Predictions of a model fitted to DFT for known or invented materials.

orthopyroxene magnesium metagermanate, Al_{Ge} by ML-DD-RSH-CAM (remark: further charges may be stable) => transition level above valence band (0/-1) 2.93 eV
Zn2SiO4 in R-3, Ga on Si's site by an ML model of the study of a defect (r²SCAN, against HSE06's band edges, with one trapped carrier's self-interaction removed) (remark: further charges may be stable) => defect's formation energy in mid-gap, under the growth that favours it 1.61 eV
monoclinic LaNi6P4N in Pm by ML-r2SCAN meta-GGA => bulk modulus 160 GPa
C22H20CuP4O6 in P-1 by ML-r²SCAN+rVV10 => hole mass 14.9 m_e
cubic Ca3SnSe3O in Pm-3m by ML-r²SCAN+rVV10 => shear modulus 33.9 GPa
Ni2P/H-terminated diamond (100) interface by ML-r²SCAN with HSE06 band edges (remark: this method failed a lab check) => electron barrier 4.91 eV
triclinic Cs6Cu3Sn3Sb3AsRu2 in P-1 by ML-r²SCAN and r²SCAN+rVV10 => static dielectric constant 12.7
1L α-In2Se3 (octahedral In down) in contact with Rh (100) by ML-r²SCAN+rVV10 with HSE06 band edges (remark: this method failed a lab check) => electron barrier -0.05 eV